Output of a DFT surrogate

formula  space group  theory  average linear CTE at 300 K (r2SCAN) [×10⁻⁶ K⁻¹]
Ca3V5  Cmcm  ML-r2SCAN, quasi-harmonic to first order  14.1